Values estimated by a neural network (not first-principles results).

ML-r²SCAN run on tetragonal Ir1 Mo1 Nb14 (P4/mmm) finished: reflectance (550 nm) = 62 %